Surrogate-model predictions for possibly hypothetical materials (not simulated directly).

At the ML-r²SCAN level, Al1 Si12 Ti20 Zn3 in P4mm shows a density of 4.67 g/cm³.
According to ML-r²SCAN, Al1 Hf2 Ni2 in Cmmm has a density of 10.4 g/cm³.
According to ML-r²SCAN, Ge1 Hf2 Sc3 in P6$_{3}$/mmc has a density of 7.30 g/cm³.
At the ML-r²SCAN level, Y2MgAu2 in Immm shows a density of 8.47 g/cm³.
According to ML-r²SCAN, Al8 Au1 Dy7 La1 Rh7 in Cm has a density of 8.63 g/cm³.
According to ML-r²SCAN, F15 O5 Ru2 Si3 in Fdd2 has a density of 3.20 g/cm³.
At the ML-r²SCAN level, triclinic dimagnesium diborate shows a density of 2.93 g/cm³.
According to ML-r2SCAN+rVV10, Cr2 Ge3 V4 Y9 in Cmcm has a density of 5.30 g/cm³.
According to ML-r²SCAN, Al3Cd3Ga3Si3As8P4 in C2/c has a density of 4.42 g/cm³.
According to ML-r²SCAN, Cu15 O48 Ti1 Zr16 in Cm has a density of 5.86 g/cm³.
At the ML-r²SCAN level, CrOsB4 in Pmma shows a density of 9.4 g/cm³.
At the ML-r2SCAN+U level, Fe11Al13O32 in P-1 shows a density of 4.55 g/cm³.
According to ML-r2SCAN+rVV10, Ag1 I4 Li3 in Pmn2$_{1}$ has a density of 4.07 g/cm³.
According to ML-r²SCAN, As3 H1 Si5 in P$\bar{3}$m1 has a density of 3.10 g/cm³.
At the ML-r²SCAN level, Al3 As1 Mg1 O8 in R$\bar{3}$m shows a density of 4.01 g/cm³.
At the ML-r2SCAN+rVV10 level, Hf1 Nb3 Se6 in P6$_{3}$22 shows a density of 7.37 g/cm³.